Estimated by a model fitted to DFT

Crystal  Theory  Remark  Work of separation [J/m²]
V(110) on TiSi2(010) (C49 structure)  ML-predicted r2SCAN+rVV10  this method has passed no lab check, and failed one on pairs that react  5
cubic LaRh2(110) with a titanium disilicide (010) [Cmcm] overlayer  ML-predicted r2SCAN+rVV10  -  4.09